Output of a DFT surrogate for known or invented materials (not first-principles results)

We ran ML-r²SCAN+rVV10 on PbCs₂GeBr₆ (Fm-3m, cubic) and found that its hole effective mass m_h* is 0.143 m_0.
We ran ML-r²SCAN+U on V₃MgO₈ (C2/m, monoclinic) and found that its hole effective mass m_h* is 7.5 m_0.
We ran ML-r²SCAN+rVV10 on C₂₁H₁₄BrClO₂ (P2/m, monoclinic) and found that its hole effective mass m_h* is 6.5 m_0.
We ran ML-r2SCAN on Cu₂EuBaTe₂F₂ (Pnma, orthorhombic) and found that its hole effective mass m_h* is 16.6 m_0.